# Approximate values from a learned model for real and hypothetical materials (not calculations)

Ho<sub>10</sub>Ga<sub>3</sub>Ge<sub>2</sub>Ru<sub>10</sub> (space group P4/mmm, #123) was studied in ML-DFT (r2SCAN), where its Drude plasma energy ħΩ_p equals 3.18 eV.

La<sub>4</sub>Rh<sub>3</sub>Ge (space group Pmmm, #47) was studied in ML-DFT (r2SCAN), where its Drude plasma energy ħΩ_p equals 3.49 eV.

Within ML-r²SCAN+rVV10, In<sub>4</sub>Bi<sub>3</sub>Sb (space group I-42m, #121) is found to have a Drude plasma energy ħΩ_p of 0.64 eV.

Hf<sub>4</sub>Co (space group Cmcm, #63) was studied in ML-DFT (r2SCAN), where its Drude plasma energy ħΩ_p equals 2.80 eV.

Ni<sub>5</sub>IrPt<sub>6</sub> (space group Cmmm, #65) was studied in ML-DFT (r2SCAN), where its Drude plasma energy ħΩ_p equals 5.32 eV.

Within ML-r²SCAN+rVV10, AuNbSe<sub>4</sub> (space group C2/m, #12) is found to have a Drude plasma energy ħΩ_p of 1.20 eV.

Mn<sub>2</sub>Co<sub>4</sub>Si (space group R-3m, #166) was studied in ML-DFT (r2SCAN), where its Drude plasma energy ħΩ_p equals 3.73 eV.

Sr<sub>7</sub>Ta<sub>11</sub>Al<sub>4</sub>Pt<sub>7</sub>Au<sub>7</sub> (space group P-6m2, #187) was studied in ML-DFT (r2SCAN), where its Drude plasma energy ħΩ_p equals 2.18 eV.

Within ML-DFT (r2SCAN), Ba<sub>4</sub>In<sub>3</sub>Ga<sub>6</sub>O<sub>2</sub> (space group P-62m, #189) is found to have a Drude plasma energy ħΩ_p of 2.64 eV.

uranium rhodium germanide (URhGe) (space group Pnma, #62) was studied in ML-DFT (r2SCAN), where its Drude plasma energy ħΩ_p equals 1.24 eV.

Within ML-DFT (r2SCAN), MgNi<sub>9</sub>Sb<sub>2</sub> (space group P4/mmm, #123) is found to have a Drude plasma energy ħΩ_p of 2.17 eV.

ZrPtCd (space group P6<sub>3</sub>/mmc, #194) was studied in ML-r²SCAN, from the Fermi surface, where its mean free-carrier plasma frequency ω<sub>pl</sub> equals 4.49 eV.

Hf10Si3B3 (space group Fmm2) was studied in ML-DFT (r2SCAN), where its Drude plasma energy ħΩ_p equals 2.87 eV.

YNi4As2 (space group P42/mnm) was studied in ML-DFT (r2SCAN), where its Drude plasma energy ħΩ_p equals 2.92 eV.

Within ML-r²SCAN+rVV10, Y<sub>6</sub>CoTe<sub>2</sub> (space group Amm2, #38) is found to have a Drude plasma energy ħΩ_p of 1.66 eV.

Within ML-DFT (r2SCAN), Pt<sub>2</sub>Bi (space group Fd-3m, #227) is found to have a Drude plasma energy ħΩ_p of 3.98 eV.

titanium diboride (TiB<sub>2</sub>) (space group P6/mmm, #191) was studied in ML-r²SCAN, from the Fermi surface, where its mean free-carrier plasma frequency ω<sub>pl</sub> equals 3.84 eV.

Ti<sub>3</sub>PN (space group Cmcm, #63) was studied in ML-DFT (r2SCAN), where its Drude plasma energy ħΩ_p equals 2.93 eV.

Within ML-r²SCAN+rVV10, Ti<sub>2</sub>CoMg (space group P-3m1, #164) is found to have a Drude plasma energy ħΩ_p of 2.98 eV.

Within ML-DFT (r2SCAN), NbNi<sub>2</sub>Pd (space group P4/mmm, #123) is found to have a Drude plasma energy ħΩ_p of 4.08 eV.

ThCu<sub>4</sub>Zn (space group P6<sub>3</sub>mc, #186) was studied in ML-DFT (r2SCAN), where its Drude plasma energy ħΩ_p equals 3.10 eV.

MnGe<sub>2</sub> (space group Pnma, #62) was studied in ML-DFT (r2SCAN), where its Drude plasma energy ħΩ_p equals 2.85 eV.

Dy<sub>6</sub>In<sub>3</sub>GaAgAu<sub>2</sub> (space group Immm, #71) was studied in ML-DFT (r2SCAN), where its Drude plasma energy ħΩ_p equals 2.92 eV.

Ta9Si2B9 (space group Cmmm) was studied in an ML model of the bands' velocities (r²SCAN, with PBEsol's spin-orbit correction), where its plasma energy ħω_p (r2SCAN) equals 3.92 eV.